Values estimated by a neural network (not first-principles results):

According to ML-r²SCAN, HfTa3Ga2Si2W in P3m1 has a bulk resistivity at room temperature of 44.3 μΩ-cm.
At the ML-PBEsol level, NiPt4Al8 in Cm shows a bulk resistivity at room temperature of 10.7 μΩ-cm.